Surrogate-model predictions

zinc-blende GaP, Cd at a site normally held by Ga and the O interstitial side by side | ML-HSE06 | binding energy of the neutral pair -0.04 eV
θ-Al2O3, nearest-neighbor pair of a Fe_i interstitial and an yttrium atom occupying an aluminum site | ML-predicted HSE06 | charge-neutral pair binding energy 0.37 eV
bulk hexagonal BN, aluminum at a boron site next to a F_N substitution | surrogate HSE06 | binding energy (positive if they attract) (Al_B(0) + F_N(+1) → Al_B–F_N(+1)) 2.04 eV
zinc-blende SiGe in F-43m, Sn_Ge-V_Si pair, an ordered alloy | estimated HSE06 | binding energy with pair and constituents neutral 0.78 eV